Surrogate-model predictions

rutile germanium(IV) oxide in P4_2/mnm, Be_{i}-K_{i} associate
functional: surrogate HSE
binding energy (Be_{i}•• + K_{i}• ⇌ (Be_{i}-K_{i})•••, positive = bound): -0.49 eV

cubic gallium monophosphide, B_{Ga}-Te_{P} associate
functional: ML-predicted HSE
binding energy (B_{Ga}× + Te_{P}• ⇌ (B_{Ga}-Te_{P})•, positive = bound): 0.24 eV

monoclinic zirconium(IV) oxide, As_{O}-W_{Zr} associate
functional: ML-predicted HSE
binding energy (As_{O}′ + W_{Zr}•• ⇌ (As_{O}-W_{Zr})•, positive = bound): 1.53 eV

diamond-cubic germanium, C_{i}-Ge_{i} associate
functional: ML-estimated HSE
binding energy (EF at midgap, positive = bound): 2.02 eV

cubic diamond (carbon), complex of an interstitial oxygen atom and an interstitial vanadium atom
functional: estimated HSE
binding energy (O_{i}× + vanadium_{i}•• ⇌ (O_{i}-vanadium_{i})••, positive = bound): 1.77 eV

m-hafnium(IV) oxide, C_{i}-F_{i} associate
functional: ML-predicted HSE
binding energy (C_{i}′′′ + F_{i}′ ⇌ (C_{i}-F_{i})′′′′, positive = bound): -0.18 eV

zincblende gallium(III) antimonide in F-43m, N_{Sb}-Se_{Sb} associate
functional: estimated HSE
binding energy (N_{Sb}× + Se_{Sb}• ⇌ (N_{Sb}-Se_{Sb})•, positive = bound): 0.02 eV

ordered Hf0.5Zr0.5O2 in Pc, La_{Hf}-Mg_{Zr} associate, ordered alloy
functional: ML-HSE
binding energy (EF at the CBM, positive = bound): -0.17 eV